ML-r2SCAN+rVV10 with HSE06 band edges gives cubic PbTe(100) grown on orthorhombic CsS(101), lattice match 4 a valence band offset (PbTe relative to CsS) of 0.35 eV.

ML-r2SCAN+rVV10 with HSE06 band edges predicts that cubic Li<sub>3</sub>Sb(110) grown on cubic YNiSb(110) has a valence band offset (Li<sub>3</sub>Sb relative to YNiSb) of -0.37 eV.

ML-r2SCAN+rVV10 with HSE06 band edges gives orthorhombic InS(010) grown on InSe(0001) (P6<sub>3</sub>/mmc) a valence band offset (InS relative to InSe) of -1.16 eV.

ML-r2SCAN+rVV10 with HSE06 band edges gives tetragonal CuInTe<sub>2</sub>(001) grown on rhombohedral InGaZnO<sub>4</sub>(11-20) a valence band offset (CuInTe<sub>2</sub> relative to InGaZnO<sub>4</sub>) of 2.35 eV.